According to ML-DFT (r2SCAN), Dy on ZnO(0001) has a specific interfacial energy of -7.1 J/m².
According to ML-r2SCAN with hybrid band edges, amorphous Tm1O1.29N0.14 on GaN (remark: a learned potential made the glass; this method failed a lab check; 4f levels left out) has an electron barrier height of 1.3 eV.
According to ML-r2SCAN with HSE06 band edges, Ag3Sn/ZnS(001) (remark: this method failed a lab check) has an electron barrier height of 1.7 eV.
According to ML-r2SCAN+rVV10, the (101) surface of In5TiSb3Te (P1, No. 1) has a surface energy γ of 0.6 J/m².
According to ML-r2SCAN+rVV10 with HSE06 band edges, SnTe(110) grown on K2HgO2(001) has a valence band step from K2HgO2 to SnTe of 0.5 eV.
According to ML-HSE06 with spin–orbit coupling, InxAl1−xAs (x = 0.8125)/GaAs1−xSbx (x = 0.125) on In0.6875Al0.3125As(001) (remark: this method failed a lab check) has a valence band step from GaAs0.875Sb0.125 to In0.8125Al0.1875As of -0.4 eV.
At the ML-r2SCAN with HSE06 band edges level, Br on Hf's site in Hf2RuPdSb2 (I-42d) (remark: further charges may be stable) shows a trap level E_t − E_v (+1/0) of 0.7 eV.
At the ML-r2SCAN+U level, silver mercury vanadium oxide (AgHgVO4) (Pnma, No. 62) shows a bulk modulus B_0 of 71 GPa.
At the ML model of the study of a defect (r2SCAN, against HSE06's band edges) level, interstitial H in yttrium scandium nitride (Y2ScN3) (P-3m1, No. 164) (remark: further charges may be stable) shows a ΔE_f of the defect at midgap under optimal growth conditions for its formation of 0.4 eV.
At the ML model of a dielectric-dependent hybrid with spin–orbit coupling level, La0.5Bi0.5GaO3/PbTiO3 on Ba0.5Pb0.5TiO3(001) (remark: this method failed a lab check) shows a valence band step from PbTiO3 to La0.5Bi0.5GaO3 of -0.5 eV.
At the ML-r2SCAN+rVV10 level, VN(100) on NaBr(100), fit 3 (remark: this method failed a lab check) shows an interfacial work of separation of 0.4 J/m².
At the ML-r2SCAN with HSE06 band edges level, a vacant Sn site in CuSiNiSnPSe3 (Cm, No. 8) (in the growth that favours it most) (remark: further charges may be stable) shows a defect formation energy at mid-gap of 1.3 eV.
According to ML-hybrid DFT (HSE06), yttrium orthovanadate (YVO4) (Cc, No. 9) has an estimated bandgap energy of 4.4 eV.
At the ML model of the study of a defect (r2SCAN+rVV10, against HSE06's band edges) level, interstitial Cl in potassium praseodymium fluoride (KPrF4) (Pnma, No. 62) (remark: further charges may be stable) shows a ΔE_f of the defect at midgap under optimal growth conditions for its formation of 3.0 eV.
At the ML-r2SCAN+rVV10 level, NbSb3Se8 (R-3m, No. 166) shows a bulk modulus B_0 of 33 GPa.
At the ML-DFT (r2SCAN) level, Sr2GaSbO6 (P2_1/c, No. 14) shows a modulus of rigidity (G) of 86 GPa.